Machine-learning estimates, not calculations

According to ML-HSE06, Zr on the Hf sublattice in the first coordination shell of one Lu atom in place of a host Hf atom in polar orthorhombic HfO2 has a charge-conserving binding energy for Lu_Hf(-1) + Zr_Hf(0) → Lu_Hf–Zr_Hf(-1) of 0 eV.
According to ML-predicted HSE06, the nearest-neighbour configuration of an interstitial K atom and interstitial F in low quartz (SiO2) has a neutral-state association energy of 6.95 eV.
At the ML-predicted HSE06 level, the Re_Zr-F_i pair in monoclinic ZrO2 shows a binding energy for all-neutral constituents of 2.71 eV.
According to ML-estimated HSE06, the Cl-on-C substitution with Cl at a site normally held by Si as its nearest neighbour in 4H-SiC has a binding energy when E_F lies at the valence band's top of -2 eV.
According to ML-estimated HSE06, Pt replacing a Si atom beside Ge in place of one Si atom in diamond cubic Si (space group Fd-3m) has a binding energy of the +1 complex of 0.06 eV.
At the estimated HSE06 level, the Sc_Ga-As_i complex in zinc-blende GaAs (space group F-43m) shows a pair binding energy at total charge +1 of 0.35 eV.
At the ML-estimated HSE06 level, the first-neighbour pair formed by a single Fe atom replacing Mo and Sb substituting for Mo in 2H-MoS2 shows a binding energy of the complex formed via Fe_Mo(0) + Sb_Mo(-1) + h⁺ → Fe_Mo–Sb_Mo(0) of -0.03 eV.
At the ML-HSE06 level, aluminum-site phosphorus next to vanadium in an interstitial position in alpha-alumina shows a binding energy Eb for EF at midgap (energy released on pairing) of 0.14 eV.
At the estimated HSE06 level, a K atom at an interstitial site beside B replacing an In atom in CuAu-I ordered InGaAs2 (space group P-4m2) (an ordered alloy) shows a binding energy of the +1 complex of 0.04 eV.
According to surrogate HSE06, barium replacing a lanthanum atom paired with a Zr_La substitution in rhombohedral perovskite LaAlO3 has a binding energy for Ba_La(0) + Zr_La(+1) → Ba_La–Zr_La(+1) of 0.29 eV.
According to ML-predicted HSE06, Be occupying one Si site and substitutional Ca on the Si site on neighbouring sites in orthorhombic Si2N2O has a pair binding energy at total charge -4 of -2.03 eV.
According to estimated HSE06, Nb on Al's site next to P on N's site in wurtzite AlN has an energy gain upon Nb_Al(-2) + P_N(0) → Nb_Al–P_N(-2) of 0.78 eV.
At the ML-estimated HSE06 level, an extra, interstitial Cu atom beside a Cr interstitial in wurtzite GaN shows an energy lowering upon pairing, Cr_i(0) + Cu_i(+1) + e⁻ → Cr_i–Cu_i(0) of 1.13 eV.
According to ML-predicted HSE06, Ca at a site normally held by Hf paired with the Ga-on-Hf substitution at nearest-neighbour distance in Hf0.5Zr0.5O2 in hafnia's polar orthorhombic form, with Hf and Zr in alternate (001) planes has a Fermi-level-dependent binding energy at mid-gap of -0.13 eV.
At the ML-predicted HSE06 level, N occupying one P site directly beside As occupying one In site in ZB InP shows a fixed-charge binding energy for As_In(+2) + N_P(0) → As_In–N_P(+2) of -0.08 eV.
According to ML-predicted HSE06, the first-neighbour pair formed by a single N atom replacing Ge and the Cu_i defect in germanium has a binding energy (positive if they attract) (N_Ge(-1) + Cu_i(+1) → N_Ge–Cu_i(0)) of 1.11 eV.
According to ML-estimated HSE06, the Al_Sn-Cl_O complex in rutile SnO2 has a binding energy of the +3 complex of 1 eV.
At the ML-HSE06 level, a single Ti atom replacing In adjacent to a single N interstitial in bixbyite In2O3 shows a charge-neutral pair binding energy of 1.4 eV.
At the ML-predicted HSE06 level, a single N interstitial with one Fe atom in an interstitial position as its nearest neighbour in hexagonal La2O3 shows an energy released by the reaction Fe_i(0) + N_i(-1) → Fe_i–N_i(-1) of 0.44 eV.
According to surrogate HSE06, the Ca-on-W substitution and Nb at a site normally held by W side by side in bulk 2H-WSe2 has a charge-conserving binding energy for Ca_W(0) + Nb_W(-1) → Ca_W–Nb_W(-1) of 0.26 eV.
At the ML-estimated HSE06 level, the P_Zn-V_O complex in wurtzite ZnO shows a pair binding energy for a Fermi level at the conduction band's bottom of 0.21 eV.
At the ML-HSE06 level, a cobalt atom at an interstitial site beside aluminum on the germanium site in quartz-type GeO2 shows a binding energy (positive if they attract) (Fermi level at the conduction band's bottom) of 0.36 eV.
According to ML-HSE06, As on N's site next to Si on N's site in β-Si3N4 has a reaction energy gain for As_N(+1) + Si_N(+1) → As_N–Si_N(+2) of 0.79 eV.
According to estimated HSE06, germanium at a zinc site paired with magnesium on the zinc site in InGaZnO4 (space group P2/m) (an ordered alloy) has a neutral-state association energy of 0.01 eV.
At the surrogate DFT-HSE06 level, a substitutional antimony impurity at the silicon site complexed with a substitutional vanadium impurity at the silicon site in zinc-blende SiGe (space group F4̄3m) (an ordered alloy) shows a binding energy (positive if they attract) (Sb_Si(+1) + vanadium_Si(0) → Sb_Si–vanadium_Si(+1)) of 0.08 eV.
At the estimated HSE06 level, a Mg_B substitution beside Cu replacing a B atom in h-BN (space group P63/mmc) shows a binding energy associated with Cu_B(-1) + Mg_B(0) → Cu_B–Mg_B(-1) of 1.22 eV.
At the ML-estimated HSE06 level, a Mn atom at an interstitial site beside Cl substituting for O in beta-Ga2O3 (space group C2/m) shows a reaction energy gain for Cl_O(+1) + Mn_i(+1) → Cl_O–Mn_i(+2) of -0.52 eV.
At the ML-HSE06 level, the 1NN complex of one Li atom in place of a host Mg atom with Te occupying one O site in MgO (space group Fm-3m) shows a stabilization energy of the pair in Li_Mg(-1) + Te_O(+2) → Li_Mg–Te_O(+1) of 1.97 eV.
At the ML-estimated HSE06 level, Ti occupying one Zn site as a nearest neighbour of an extra Be atom between lattice sites in sphalerite (ZnS) shows an energy gain upon Ti_Zn(0) + Be_i(+2) → Ti_Zn–Be_i(+2) of 0.55 eV.
At the surrogate HSE06 level, a nearest-neighbor pair of Sn substituting for Sc and a Si_Sc substitution in cubic Sc2O3 (space group Ia-3) shows a binding energy (attraction positive) for Si_Sc(+1) + Sn_Sc(+1) → Si_Sc–Sn_Sc(+2) of 0.01 eV.
According to estimated HSE06, the 1NN complex of an extra K atom between lattice sites with the Na-on-Ti substitution in anatase TiO2 has a binding energy (positive if they attract) (Fermi level at the host's own trapped hole's level) of -0.19 eV.
At the ML-predicted HSE06 level, a single Mn interstitial in the first coordination shell of the C-on-Se substitution in zinc-blende ZnSe shows a binding energy (positive if they attract) (C_Se(-1) + Mn_i(+2) → C_Se–Mn_i(+1)) of 2.59 eV.